Surrogate-model predictions

1. F-43m AlP(110) on Cmcm SnSe(010): ML-estimated r²SCAN+rVV10 work of separation per unit area 0.42 J/m2